Calculated results with some random noise added

monoclinic HfO2 (P21/c), Ba_Hf substitution paired with an O vacancy / approximate HSE06 (remark: the host may rearrange around Ba_Hf(0)) / binding energy of the neutral pair 7.61 eV